Estimates for ideal, clean interfaces

Task: estimate the estimated r2SCAN+rVV10 result for Pm-3m FeRh(100) on Cmcm ZrSi2(021).
Answer: ideal work of separation 3.75 J m⁻²